| crystal | space group | system | method | energy to exchange two nearby atoms [eV] |
|---|---|---|---|---|
| SrMgInGe2 | I-4m2 | Sr/Ge site exchange, charge: 0 | ML-r2SCAN | 2.59 |
| PdSe2 | R-3m | Pd/Se site exchange, charge: 0 | ML-r2SCAN+rVV10 | 2.06 |